Predictions of a model fitted to DFT (not first-principles results)

When the (0001) face of CuNiC (space group P-3m1) is calculated with ML-r²SCAN+rVV10, the work function φ is 4.8 eV.